Sc5Co2 (No. 15); ML-r2SCAN meta-GGA; Young's modulus (Y): 64 GPa
Pt9CoSb2 (No. 123); ML-r2SCAN meta-GGA; cohesive energy (E_coh): 5.25 eV per atom
GdNiCu (No. 74); ML-r2SCAN meta-GGA; max. atomic moment: 7.2 μ_B
Ca2Pt4AgSn3 (No. 115); ML-r2SCAN meta-GGA; estimated electronic band gap Eg with SOC included: 0.00 eV
Ba2CoTi2O7 (No. 148); ML-r²SCAN+U; vibrational free energy at 50 K: 59.3 meV per atom
SrMnI4 (No. 110); ML-r²SCAN+U; valence-band hole effective mass within the ab plane: 1.70 m_0
KLiCrO4 (F-43m); ML-r2SCAN meta-GGA; cohesive energy (E_coh): 4.63 eV per atom
nickel fluosilicate (NiSiF6) (No. 148), for T = 300 K; ML-r²SCAN+U; thermal-conductivity-weighted median phonon lifetime: 8.7 ps
Zr2CoSn4Si2 (No. 139); ML-r2SCAN meta-GGA; Fermi-level density of states: 0.396 per eV per atom
CsKCe2US6 (No. 12); ML-r²SCAN+rVV10; splitting between the lowest CB and the next like-spin CB: 0.04 eV
Zn3Co3MnO8 (No. 166), for T = 300 K; ML-r²SCAN+U; tunnelling contribution as a percentage of thermal conductivity: 6.5
CsPN2 (C2/c); ML-r2SCAN meta-GGA; gap to the next-higher conduction band: 0.49 eV